## junction between KTa<sub>0.75</sub>Nb<sub>0.25</sub>O<sub>3</sub> and Ba<sub>0.5</sub>Ca<sub>0.5</sub>HfO<sub>3</sub>, strained to CaZr<sub>0.75</sub>Ti<sub>0.25</sub>O<sub>3</sub> (001)
an ML model of a dielectric-dependent hybrid + spin-orbit coupling results
remark: this method failed a lab check
barrier height for holes going from KTa<sub>0.75</sub>Nb<sub>0.25</sub>O<sub>3</sub> to Ba<sub>0.5</sub>Ca<sub>0.5</sub>HfO<sub>3</sub>: 0.23 eV

## junction between SrZrO<sub>3</sub> and KTaO<sub>3</sub>, strained to K<sub>0.5</sub>Ag<sub>0.5</sub>Ta<sub>0.25</sub>Nb<sub>0.75</sub>O<sub>3</sub> (001)
an ML model of a dielectric-dependent hybrid + spin-orbit coupling results
remark: this method failed a lab check
barrier height for holes going from SrZrO<sub>3</sub> to KTaO<sub>3</sub>: -0.21 eV

## junction between β-(Al<sub>0.625</sub>Ga<sub>0.375</sub>)<sub>2</sub>O<sub>3</sub> and β-(Al<sub>0.75</sub>Ga<sub>0.25</sub>)<sub>2</sub>O<sub>3</sub>, strained to β-Ga<sub>2</sub>O<sub>3</sub> (010)
an ML model of a dielectric-dependent hybrid + spin-orbit coupling results
remark: this method failed a lab check
barrier height for holes going from β-Al<sub>1.25</sub>Ga<sub>0.75</sub>O<sub>3</sub> to β-Al<sub>1.5</sub>Ga<sub>0.5</sub>O<sub>3</sub>: 0.07 eV

## junction between β-(Al<sub>0.625</sub>Ga<sub>0.375</sub>)<sub>2</sub>O<sub>3</sub> and β-Al<sub>0.75</sub>In<sub>0.5</sub>Ga<sub>0.75</sub>O<sub>3</sub>, strained to β-AlIn<sub>0.25</sub>Ga<sub>0.75</sub>O<sub>3</sub> (−201)
an ML model of a dielectric-dependent hybrid + spin-orbit coupling results
remark: this method failed a lab check
barrier height for holes going from β-Al<sub>1.25</sub>Ga<sub>0.75</sub>O<sub>3</sub> to β-Al<sub>0.75</sub>In<sub>0.5</sub>Ga<sub>0.75</sub>O<sub>3</sub>: -0.60 eV

## junction between La<sub>0.5</sub>Bi<sub>0.5</sub>Al<sub>0.25</sub>Sc<sub>0.75</sub>O<sub>3</sub> and Sr<sub>0.5</sub>Pb<sub>0.5</sub>TiO<sub>3</sub>, strained to SrTiO<sub>3</sub> (001)
an ML model of a dielectric-dependent hybrid + spin-orbit coupling results
remark: this method failed a lab check
barrier height for holes going from La<sub>0.5</sub>Bi<sub>0.5</sub>Al<sub>0.25</sub>Sc<sub>0.75</sub>O<sub>3</sub> to Sr<sub>0.5</sub>Pb<sub>0.5</sub>TiO<sub>3</sub>: -0.17 eV

## NaTaO3/CaHfO3 on LSAT(001)
an ML model of a dielectric-dependent hybrid + spin-orbit coupling results
remark: this method failed a lab check
barrier height for holes going from NaTaO<sub>3</sub> to CaHfO<sub>3</sub>: -0.07 eV

## junction between BaSnO<sub>3</sub> and Ba<sub>0.5</sub>Sr<sub>0.5</sub>Hf<sub>0.25</sub>Ti<sub>0.75</sub>O<sub>3</sub>, strained to BaTiO<sub>3</sub> (001)
an ML model of a dielectric-dependent hybrid + spin-orbit coupling results
remark: this method failed a lab check
barrier height for holes going from BaSnO<sub>3</sub> to Ba<sub>0.5</sub>Sr<sub>0.5</sub>Hf<sub>0.25</sub>Ti<sub>0.75</sub>O<sub>3</sub>: -0.67 eV

## junction between β-Al<sub>0.75</sub>In<sub>0.25</sub>GaO<sub>3</sub> and β-(Al<sub>0.75</sub>In<sub>0.25</sub>)<sub>2</sub>O<sub>3</sub>, strained to β-AlIn<sub>0.5</sub>Ga<sub>0.5</sub>O<sub>3</sub> (−201)
an ML model of a dielectric-dependent hybrid + spin-orbit coupling results
remark: this method failed a lab check
barrier height for holes going from β-Al<sub>0.75</sub>In<sub>0.25</sub>GaO<sub>3</sub> to β-Al<sub>1.5</sub>In<sub>0.5</sub>O<sub>3</sub>: 0.17 eV

## junction between CaTiO<sub>3</sub> and Ba<sub>0.5</sub>Pb<sub>0.5</sub>SnO<sub>3</sub>, strained to PbHf<sub>0.75</sub>Sn<sub>0.25</sub>O<sub>3</sub> (001)
an ML model of a dielectric-dependent hybrid + spin-orbit coupling results
remark: this method failed a lab check
barrier height for holes going from CaTiO<sub>3</sub> to Ba<sub>0.5</sub>Pb<sub>0.5</sub>SnO<sub>3</sub>: 0.28 eV

## Ba0.5Sr0.5Zr0.5Hf0.5O3/NaSbO3 on BiScO3(001)
an ML model of a dielectric-dependent hybrid + spin-orbit coupling results
remark: this method failed a lab check
barrier height for holes going from Ba<sub>0.5</sub>Sr<sub>0.5</sub>Zr<sub>0.5</sub>Hf<sub>0.5</sub>O<sub>3</sub> to NaSbO<sub>3</sub>: 0.08 eV

## junction between β-(Al<sub>0.25</sub>Ga<sub>0.75</sub>)<sub>2</sub>O<sub>3</sub> and β-Al<sub>1.25</sub>In<sub>0.25</sub>Ga<sub>0.5</sub>O<sub>3</sub>, strained to β-Al<sub>0.75</sub>In<sub>0.5</sub>Ga<sub>0.75</sub>O<sub>3</sub> (001)
an ML model of a dielectric-dependent hybrid + spin-orbit coupling results
remark: this method failed a lab check
barrier height for holes going from β-Al<sub>0.5</sub>Ga<sub>1.5</sub>O<sub>3</sub> to β-Al<sub>1.25</sub>In<sub>0.25</sub>Ga<sub>0.5</sub>O<sub>3</sub>: 0.28 eV

## AgNbO3/KTaO3 on NaNbO3(001)
an ML model of a dielectric-dependent hybrid + spin-orbit coupling results
remark: this method failed a lab check
barrier height for holes going from AgNbO<sub>3</sub> to KTaO<sub>3</sub>: 1.17 eV

## junction between K<sub>0.5</sub>Ag<sub>0.5</sub>TaO<sub>3</sub> and BaSn<sub>0.25</sub>Ge<sub>0.75</sub>O<sub>3</sub>, strained to LaInO<sub>3</sub> (001)
an ML model of a dielectric-dependent hybrid + spin-orbit coupling results
remark: this method failed a lab check
barrier height for holes going from K<sub>0.5</sub>Ag<sub>0.5</sub>TaO<sub>3</sub> to BaSn<sub>0.25</sub>Ge<sub>0.75</sub>O<sub>3</sub>: -0.03 eV

## junction between β-(Al<sub>0.625</sub>Ga<sub>0.375</sub>)<sub>2</sub>O<sub>3</sub> and β-Al<sub>1.25</sub>In<sub>0.25</sub>Ga<sub>0.5</sub>O<sub>3</sub>, strained to β-Al<sub>1.5</sub>Ga<sub>0.5</sub>O<sub>3</sub> (010)
an ML model of a dielectric-dependent hybrid + spin-orbit coupling results
remark: this method failed a lab check
barrier height for holes going from β-Al<sub>1.25</sub>Ga<sub>0.75</sub>O<sub>3</sub> to β-Al<sub>1.25</sub>In<sub>0.25</sub>Ga<sub>0.5</sub>O<sub>3</sub>: 0.05 eV

## KTaO3/SrZr0.75Ti0.25O3 on SrTiO3(001)
an ML model of a dielectric-dependent hybrid + spin-orbit coupling results
remark: this method failed a lab check
barrier height for holes going from KTaO<sub>3</sub> to SrZr<sub>0.75</sub>Ti<sub>0.25</sub>O<sub>3</sub>: 0.03 eV

## junction between Sr<sub>0.5</sub>Pb<sub>0.5</sub>SnO<sub>3</sub> and KNb<sub>0.5</sub>Sb<sub>0.5</sub>O<sub>3</sub>, strained to PbHf<sub>0.75</sub>Ti<sub>0.25</sub>O<sub>3</sub> (001)
an ML model of a dielectric-dependent hybrid + spin-orbit coupling results
remark: this method failed a lab check
barrier height for holes going from Sr<sub>0.5</sub>Pb<sub>0.5</sub>SnO<sub>3</sub> to KNb<sub>0.5</sub>Sb<sub>0.5</sub>O<sub>3</sub>: 0.64 eV